Estimates for ideal, clean interfaces

[estimated r²SCAN+rVV10] Pnma ScAlO₃(100) covered by P31c Ge₃N₄(101̄0): interface separation energy = 1.5 J/m^2
[estimated r²SCAN+rVV10] Na(110) deposited on GaPO₄(011̄2) (remark: this method failed a lab check: a work of adhesion's change between two substrates): work of interfacial separation per unit area = 1.6 J/m^2